Surrogate-model predictions

When the 0 state of Se_O bound to a nearest-neighbour O vacancy in ZnO (wurtzite) is calculated with ML-r2SCAN, the energy barrier for diffusion (excluding formation) is 2.81 eV.
When He migration by the interstitial mechanism in Ga2O3 (space group C2/m) (β-phase, charge 0) is calculated with surrogate HSE06, the migration energy is 0.55 eV.
We ran ML-HSE06 on Au in interstitial configuration, q = -1 in Ge (space group Fd-3m) (diamond-cubic) and found that its migration barrier is 0.57 eV.
We ran ML-r2SCAN on Se_O with a neighbouring V_O [+2] in HfO2 (space group Pca21) (polar orthorhombic) and found that its migration barrier is 1.89 eV.
We ran ML-estimated HSE06 on the As_Zn-V_Zn pair in the -2 charge state in ZnSe (zinc-blende) and found that its activation energy for migration is 1.72 eV.
When Ga_int with charge +3 in GeO2 (space group P42/mnm) (rutile) is calculated with surrogate r2SCAN, the migration barrier is 0.22 eV.
We ran ML-r²SCAN on interstitial vanadium diffusion in zinc telluride (ZnTe) (1+ charge state) and found that its migration barrier is 0.84 eV.
When mobile interstitial Sc with charge +1 in ZrO2 (space group P21/c) (monoclinic) is calculated with surrogate HSE06, the migration barrier is 2.31 eV.